Estimated by a model fitted to DFT

Q: What does estimated r2SCAN+rVV10 give for the Si(111) (Fd-3m)/Rb₂Se₃(110) (Cmc2₁) interface?
A: The work of separation is 0.81 J/m².

Task: estimate the estimated r2SCAN+rVV10 result for the CaO(100) (Fm-3m)/Pb₃O₄(100) (Pbam) interface.
Answer: work of separation 0.82 J/m²

Task: estimate the estimated r2SCAN+rVV10 result for the Hf(0001) (P6₃/mmc)/TaMoN(001) (P4/nmm) interface.
Answer: work of separation 3.1 J/m²

Q: What does estimated r2SCAN+rVV10 give for the Zr₅Te₄(110) (I4/m)/V(100) (Im-3m) interface?
A: The work of separation is 2.18 J/m².

Q: What does estimated r2SCAN+rVV10 give for C2/m Ni3Sn4(001) on Fm-3m Co2MnSn(111)?
A: The work of separation is 3.44 J/m².

Task: estimate the estimated r2SCAN+rVV10 result for the NdHg(111) (Pm-3m)/Na₂PtO₂(001) (Immm) interface (remark: this method failed a lab check: work of separation).
Answer: work of separation 1.06 J/m²

Q: What does estimated r2SCAN+rVV10 give for P6/mmm SrPd5(10-10) on Pmn21 AgCd2GaS4(010) (remark: this method failed a lab check: work of separation)?
A: The work of separation is 1.62 J/m².

Task: estimate the estimated r2SCAN+rVV10 result for the Mo(100) (Im-3m)/NbAs(101) (I4₁md) interface.
Answer: work of separation 4 J/m²